ML estimates for known or invented materials.

[ML-HSE06+D3] CaNi₄O₅ (I4̄m2, no. 119): predicted E_gap = 3.43 eV
[ML-DD-r2SCANH with spin-orbit coupling] Cs₆InAs₃ (Imma, no. 74): predicted E_gap = 1.32 eV